However they are worded, all statements below give machine-learned estimates of the named method's results, not calculations or measurements. Some random noise has been added.

System: a vacant O site immediately neighbouring a single Pd interstitial in Al2O3 (C2/m) (remark: all defects neutral); functional: ML-HSE06; defect-defect binding energy: 5.1 eV.
For reference, the ML-r2SCAN best-site segregation energy for the Sc_i defect placed at the NiSi-on-Ge(110) interface (remark: an idealized interface) is -2.6 eV.
For a system consisting of the Ru(0001)/SrF2(110) (fluorite structure) junction incorporating C impurities at 5.3e14 cm⁻² (remark: not checked against measurements), the ML-r2SCAN work of separation after relaxation is 0.2 J/m².
Q: What is the ML-r2SCAN segregation energy (final minus initial energy as the dopant leaves the semiconductor interior for the best interface site) for Te occupying one Si site at the plane of contact between Li and Si(111) (remark: an idealized interface)? A: -2.8 eV.
According to ML-r2SCAN, the work of adhesion (energy per area to part the interface into relaxed surfaces, leaving the impurity where the energy is lower) for the Mo(110)/TiN(110) (rock salt structure) boundary decorated with 3.3e14 atoms/cm² of F (remark: not checked against measurements) equals 1.61 J/m2.
Our ML-r2SCAN estimate of the segregation energy (dopant energy at the best interface site minus that inside the semiconductor) for the Pd interstitial where LaIr2 (relaxed from COD 2310884) meets Si(110) (remark: an idealized interface) is -2.67 eV.
Applied to a vacancy whose nearest neighbours include one Zn and one N in silicon, ML-HSE06 gives the total complex binding energy (summed formation energies of the neutral constituents minus that of the neutral cluster) as 3.94 eV.
For a system consisting of a single As atom replacing Si at the interface of Sc5Si3 on Si(111) (remark: an idealized interface), the ML-r2SCAN segregation energy (final minus initial energy as the dopant leaves the semiconductor interior for the best interface site) is -2.4 eV.
Density functional theory with ML-HSE06 puts the binding energy (drop in energy from two distant neutral defects to one neutral pair) for an extra F atom between lattice sites trapped at the Be vacancy in BeO at 5.72 eV.
Entry for the vacancy-dopant cluster B3V in germanium with a single W interstitial attached: ML-HSE06 attachment energy (one extra neutral interstitial joining a neutral cluster, positive if bound) = 5.62 eV.
The neutral-pair binding energy (positive when the pair is more stable than its separate neutral parts) that ML-HSE06 assigns to interstitial C paired with Li occupying one Ge site at nearest-neighbour distance in Ge is 3.0 eV.
In ML-HSE06, the pair binding energy (energy of the isolated neutral defects minus that of the neutral pair) associated with substitutional Mn on the Si site adjacent to the Be-on-Ge substitution in SiGe, ordered as zinc blende (the real alloy is random) is about 0.58 eV.
